Properties predicted by machine learning

Crystal & Theory & Remark & Reversible work per unit area to separate the interface into two free surfaces [J/m²] \\
\hline
Sb(0001) on TiN(001) (rock salt structure) & ML-r2SCAN+rVV10 & this method failed a lab check & 0.75 \\
Mg(0001) on Al2O3(01−12) (corundum structure) & ML-r2SCAN+rVV10 & this method failed a lab check & 0.94 \\